Estimated by a model fitted to DFT

Crystal	System	Functional	Migration barrier [eV]
4H-SiC	interstitial Bi with charge +3	surrogate r2SCAN	3.22